Neural-network predictions for known or invented materials:

| crystal | space group | case | theory | result |
|---|---|---|---|---|
| triclinic Sc3SiAg4Au3C | #1 | (10-1)-oriented surface | an ML model of the study of adsorption in HSE06 (starting from r²SCAN's structures) | adsorption energy of Cl by HSE06 -2.03 eV |
| monoclinic Ta2NiGe (tantalum nickel germanide) | #11 | (101)-oriented surface | ML-RPBE | adsorption energy of H by RPBE -0.82 eV |
| orthorhombic CaB2C6 | #65 | (100)-oriented surface | ML-BEEF-vdW, on RPBE's structures | adsorption energy of OH by BEEF-vdW -1.37 eV |
| cubic Cu2GaGe (copper gallium germanide) | #225 | (110)-oriented surface | an ML model of the study of adsorption in HSE06+D4 (starting from r²SCAN+rVV10's structures) | adsorption energy of H by HSE06+D4 0.02 eV |